Estimated by a model fitted to DFT

Q: What does surrogate HSE06 give for W in place of one B atom beside Ag replacing a B atom in cubic BN?
A: The E_B (neutral) is 5.99 eV.

Task: estimate the ML-predicted HSE06 result for Si in place of one Ge atom next to Sr in place of one Ge atom in alpha-quartz GeO2 in P3121.
Answer: binding energy of the complex formed via Si_Ge(0) + Sr_Ge(0) → Si_Ge–Sr_Ge(0) 0.65 eV

Task: estimate the surrogate HSE06 result for Ca in place of one Zr atom beside B substituting for Zr in monoclinic ZrO2.
Answer: binding energy (positive if they attract) (B_Zr(-1) + Ca_Zr(0) → B_Zr–Ca_Zr(-1)) 1.49 eV

Task: estimate the ML-predicted HSE06 result for a Mn_C substitution beside Al on the C site in 4H-SiC in P63mc.
Answer: binding energy with the Fermi level at the valence band's top -0.07 eV

Q: What does surrogate HSE06 give for Zn occupying one Ga site directly beside an interstitial O atom in β-Ga2O3?
A: The fixed-charge binding energy (q = -1) is 0.18 eV.

Q: What does ML-predicted HSE06 give for a complex of the Si-on-O substitution and substitutional Sr on the Ti site at nearest-neighbour separation in anatase TiO2?
A: The binding energy for all-neutral constituents is 4.22 eV.

Q: What does ML-HSE06 give for substitutional P on the In sublattice paired with Sn on the Zn site in InGaZnO4 in P2/m (an ordered alloy)?
A: The association energy for P_In(+2) + Sn_Zn(+2) → P_In–Sn_Zn(+4) is -0.86 eV.

Task: estimate the estimated HSE06 result for the In_Hf-Y_Hf complex in polar orthorhombic HfO2.
Answer: energy released by the reaction In_Hf(+1) + Y_Hf(0) → In_Hf–Y_Hf(+1) 0.76 eV

Task: estimate the ML-HSE06 result for the Hf_Zn-N_Se pair in zinc-blende ZnSe.
Answer: charge-conserving binding energy for Hf_Zn(+2) + N_Se(-1) → Hf_Zn–N_Se(+1) 1.19 eV

Task: estimate the estimated HSE06 result for a S_O substitution paired with Si at a Cu site in cuprite Cu2O.
Answer: binding energy of the 0 complex 0.01 eV

Task: estimate the ML-HSE06 result for a single Mg atom replacing Cd in the first coordination shell of Fe occupying one Cd site in zinc-blende CdTe in F-43m.
Answer: neutral-state association energy 0.08 eV

Q: What does ML-predicted HSE06 give for Ga on Ge's site next to Sb on Ge's site in diamond-cubic Ge?
A: The Fermi-level-dependent binding energy at the conduction band's bottom is 0.44 eV.

Task: estimate the ML-estimated HSE06 result for the Sr_Si-N_i pair in silicon.
Answer: neutral complex dissociation energy 1.65 eV

Task: estimate the ML-estimated HSE06 result for substitutional potassium on the hafnium sublattice paired with yttrium replacing a hafnium atom in Hf0.5Zr0.5O2 in hafnia's polar orthorhombic form, with Hf and Zr in alternate (001) planes.
Answer: binding energy of the complex formed via K_Hf(-1) + Y_Hf(-1) → K_Hf–Y_Hf(-2) -0.05 eV

Task: estimate the ML-HSE06 result for the B-on-Si substitution paired with the C-on-Hf substitution at nearest-neighbour distance in hafnon (HfSiO4).
Answer: binding energy (positive if they attract) (B_Si(0) + C_Hf(+1) → B_Si–C_Hf(+1)) 1.26 eV

Task: estimate the ML-predicted HSE06 result for an In_C substitution paired with Sn in place of one C atom in diamond.
Answer: binding energy of the 0 complex -0.02 eV

Task: estimate the ML-HSE06 result for the nearest-neighbour configuration of the K interstitial and a single Mg atom replacing Al in 2H-AlN.
Answer: equilibrium binding energy at the valence band's top 0.38 eV

Task: estimate the surrogate HSE06 result for one Co atom in an interstitial position and an extra Mn atom between lattice sites on neighbouring sites in orthorhombic Si2N2O.
Answer: binding energy for Co_i(+1) + Mn_i(+2) → Co_i–Mn_i(+3) -1.14 eV

Task: estimate the surrogate HSE06 result for Hf substituting for Y paired with Ni at an interstitial site at nearest-neighbour distance in bixbyite Y2O3.
Answer: energy released by the reaction Hf_Y(0) + Ni_i(0) → Hf_Y–Ni_i(0) 0.45 eV

Task: estimate the surrogate HSE06 result for a complex of K on the Mo site and a Cl interstitial in molybdenite (MoS2) in P63/mmc.
Answer: complex binding energy, K_Mo(-1) + Cl_i(+1) → K_Mo–Cl_i(0) 1.42 eV

Task: estimate the surrogate HSE06 result for the B_Mg substitutional defect with C at an interstitial site as its nearest neighbour in rock-salt MgO.
Answer: binding energy of the neutral pair 4.63 eV

Q: What does estimated HSE06 give for substitutional calcium on the gallium sublattice next to a N_i interstitial in wurtzite GaN in P63mc?
A: The binding energy (positive if they attract) (Ca_Ga(-1) + N_i(0) → Ca_Ga–N_i(-1)) is 0.42 eV.

Task: estimate the ML-HSE06 result for Fe at a Ga site beside As on the Ga site in zinc-blende GaP in F-43m.
Answer: binding energy (positive if they attract) (between neutral defects) 0.87 eV

Q: What does ML-estimated HSE06 give for the 1NN complex of C at an interstitial site with Te occupying one O site in α-quartz SiO2?
A: The binding energy when E_F lies at mid-gap is 1.61 eV.